{"compound": "samarium on aluminum nitride (000-1)", "method": "ML-r2SCAN with HSE06 band edges", "remark": "this method failed a lab check; 4f levels left out", "Schottky barrier height for electrons [eV]": 2.30}
{"compound": "trivanadium silicide on 4H-SiC(000-1)", "method": "ML-r2SCAN with HSE06 band edges", "remark": "this method failed a lab check", "Schottky barrier height for electrons [eV]": 1.28}
{"compound": "calcium digermanide on gallium arsenide (110)", "method": "ML-r2SCAN with HSE06 band edges", "remark": "this method failed a lab check", "Schottky barrier height for electrons [eV]": 0.58}
{"compound": "ScRh on silicon(111)", "method": "ML-r2SCAN with HSE06 band edges", "remark": "this method failed a lab check", "Schottky barrier height for electrons [eV]": 0.31}